Estimates, from a fitted model

# ML-estimated bulk modulus B [GPa]; ML-estimated thermal conductivity λ [W/(m K)]; ML-estimated shear modulus [GPa]; ML-estimated coefficient of linear thermal expansion [10⁻⁶/K]
Al0.72Se0.08Co6.32W0.88 207 17 98 11
manganese antimonide (Mn12Sb) 105 5.4 63 20
chromium gallium oxide (Cr1.96Ga0.04O3) 232 12 122 7.3
Rb2SCl6 16.0 0.8 8.1 40
lithium indium iron oxide (LiInFe4O8) [F-43m, cubic] 166 5.5 61 9
Ru2Rh intermetallic 289 90 159 7.2
aluminum zinc oxide (AlZnO2) 160 12 73 7.2
GdCoO3 177 5.6 93 10
SrScSi4N7 192 6.4 120 4.9
NaEr1.42Sb0.58S4 47.5 1.0 21.6 15
MnAsSe3 32.6 3.4 17.8 13
Al2Pd intermetallic 123 100 43.0 11
rubidium ruthenium sulfide (RbRu2S6) 49.8 4.6 30.8 15
Li2Ti2 intermetallic 40.5 26 18.2 22
Ce2SiB2Mo5 168 11 79 7.0
LiSmAs0.6P3.4O12 [C2/c, monoclinic] 70 2.2 36.9 11
Ru2Al3 intermetallic 189 59 108 10
strontium arsenide (SrAs) 45.8 2.1 24.5 16
Mn0.75Ni0.25 intermetallic 100 17 72 15
lanthanum germanide (LaGe6) 73 18 39.4 14
CaSi4Cu3O12 [Im-3, cubic] 208 4.8 116 7.5
GeWO4 [I41/amd, tetragonal] 189 7.4 91 5.0
ZrCr intermetallic 115 19 36.5 9
bismuth niobium oxide (Bi3NbO7) 75 0.9 45.3 9
K3Ge2Cl7 13.8 0.72 7.6 35
BaZr3ZnNiS9 61 1.0 29.9 11
tantalum titanium oxide (Ta4.45Ti3.55O0.02) 145 11 38.7 7.1
CF5S2Sb 10.7 1.1 5.8 30
magnesium manganese nitride (MgMn3N) 122 7.3 74 14
Ba5P3 33.4 0.9 16.5 17
strontium arsenide (Sr3As2) 39.4 1.5 20.4 17
Sc2Cr3O12 31.7 4.2 21.6 10